Rough figures, taken from calculations and perturbed at random

| Crystal | Symmetry | Case | Method | Remark | Result |
|---|---|---|---|---|---|
| diamond cubic Si | Fd-3m | gold-oxygen pair (Au<sub>Si</sub>–O<sub>i</sub>) | approximate hybrid DFT (HSE06) | - | E(0/-1) - E<sub>VBM</sub> 0.55 eV |
| polar orthorhombic HfO<sub>2</sub> | Pca2<sub>1</sub> | aluminum-yttrium pair (Al<sub>Hf</sub>–Y<sub>Hf</sub>) | approximate hybrid DFT (HSE06) | the host may rearrange around Al_Hf–Y_Hf(+1) | E<sub>CBM</sub> - E(+1/0) 5.66 eV |
| hexagonal GaN | - | arsenic-arsenic pair (As<sub>N</sub>–As<sub>N</sub>) | approximate hybrid DFT (HSE06) | - | pairing energy (As<sub>N</sub><sup>×</sup> + As<sub>N</sub><sup>×</sup> → (As<sub>N</sub>-As<sub>N</sub>)<sup>×</sup>, energy released on pairing) 0.38 eV |
| 4H-SiC | - | aluminum-chlorine pair (Al<sub>Si</sub>–Cl<sub>C</sub>) | approximate hybrid DFT (HSE06) | - | E<sub>CBM</sub> - E(+1/0) 0.7 eV |
| monoclinic ZrO<sub>2</sub> | P2<sub>1</sub>/c | silicon-titanium pair (Si<sub>Zr</sub>–Ti<sub>Zr</sub>) | approximate hybrid DFT (HSE06) | some electrons of Si_Zr–Ti_Zr(-2) may be the host's own; some electrons of Si_Zr–Ti_Zr(-3) may be the host's own | E(-2/-3) - E<sub>VBM</sub> 4.89 eV |
| alpha-quartz SiO<sub>2</sub> | - | aluminum-zirconium pair (Al<sub>Si</sub>–Zr<sub>Si</sub>) | approximate hybrid DFT (HSE06) | the host may rearrange around Al_Si–Zr_Si(+1) | E<sub>CBM</sub> - E(+1/0) 7.51 eV |
| alpha-Al<sub>2</sub>O<sub>3</sub> | - | lanthanum-zinc pair (La<sub>Al</sub>–Zn<sub>Al</sub>) | approximate hybrid DFT (HSE06) | - | E<sub>CBM</sub> - E(+1/0) 7.2 eV |
| c-In<sub>2</sub>O<sub>3</sub> | - | germanium-fluorine pair (Ge<sub>In</sub>–F<sub>i</sub>) | approximate hybrid DFT (HSE06) | Ge_In–F_i can rearrange into a lower defect; F_i can rearrange into a lower defect | pairing energy (Ge<sub>In</sub><sup>•</sup> + F<sub>i</sub><sup>×</sup> → (Ge<sub>In</sub>-F<sub>i</sub>)<sup>•</sup>, energy released on pairing) 0.27 eV |
| HfZrO4 | Pc | Ga on Hf's site next to Mg on Hf's site, an ordered alloy | approximate hybrid DFT (HSE06) | the host may rearrange around Ga_Hf–Mg_Hf(0); the host may rearrange around Mg_Hf(0) | pairing energy (Ga<sub>Hf</sub><sup>×</sup> + Mg<sub>Hf</sub><sup>×</sup> → (Ga<sub>Hf</sub>-Mg<sub>Hf</sub>)<sup>×</sup>, energy released on pairing) 1.24 eV |
| β-Ga2O3 | C2/m | Fe on Ga's site next to Si on Ga's site | approximate hybrid DFT (HSE06) | - | E(+1/0) - E<sub>VBM</sub> 3.44 eV |
| fluorite-type CaF<sub>2</sub> | Fm-3m | nitrogen hopping between interstitial positions, charge state -1, unpaired electrons: 2 | approximate DFT (r2SCAN) | - | migration barrier in all three dimensions 0.6 eV |
| cubic Sc<sub>2</sub>O<sub>3</sub> | Ia-3 | nitrogen-hydrogen pair (N<sub>O</sub>–H<sub>i</sub>) | approximate hybrid DFT (HSE06) | - | E(0/-2) - E<sub>VBM</sub> 4.34 eV |
| rutile GeO<sub>2</sub> | P4<sub>2</sub>/mnm | oxygen divacancy (V<sub>O</sub>–V<sub>O</sub>) | approximate hybrid DFT (HSE06) | at or just beyond a band edge in HSE06 | E(0/-2) - E<sub>VBM</sub> 4.16 eV |